Machine-learning estimates, not calculations

Migration of the vanadium interstitial in LaAlO$_{3}$ (lanthanum aluminum oxide) in R$\bar{3}$c, No. 167 (rhombohedral, charge state +5) was studied in ML-predicted DFT-r2SCAN, where its migration barrier equals 2.46 eV. Within ML-DFT-HSE06, vacancy-assisted diffusion of substitutional Ag on Ge sites in GeO$_{2}$ (germanium oxide) in P4$_{2}$/mnm, No. 136 (rutile, charge state -6) is found to have a migration barrier of 2.32 eV. Vanadium migration by the interstitial mechanism in ZrSiO4 in I41/amd (zircon-type, charge +3) was studied in surrogate DFT-HSE06, where its migration barrier equals 0.63 eV. Within surrogate DFT-r2SCAN, migration of the Zr interstitial in SiC (carborundum) in P6$_{3}$mc, No. 186 (4H, charge state +2) is found to have a migration barrier of 2.32 eV.